Values estimated by a neural network for materials that may not exist (not simulated directly)

[ML-r2SCAN] rhombohedral P16Si9Sn3 in R3, rhombohedral, T/K = 300: κ_lat without phonon-isotope scattering = 11.9 W/(m·K)